Crystal & Space group & Theory & Remark & Top optical phonon [cm-1] \\
\hline
monoclinic strontium magnesium vanadium oxide (SrMgV$_{4}$O$_{12}$) & C2/m & ML-r2SCAN & without LO-TO splitting & 1024 \\
langasite-type Ca$_{3}$Al$_{3}$NbSi$_{2}$O$_{14}$ & - & ML-HSE06 & without LO-TO splitting & 1029 \\
Na4Mg3CdP3N & F-43m & ML-r2SCAN & without LO-TO splitting & 447 \\
tetragonal Cs$_{3}$K$_{3}$MnReF$_{14}$ & P4/mbm & ML-r2SCAN+U & without LO-TO splitting & 620 \\